Values estimated by a neural network for materials that may not exist.

Sb (0001)/Cu$_2$O (111) interface by ML-r²SCAN+rVV10 (remark: this method failed a lab check) → work of separation (WoS) 0.8 J/m²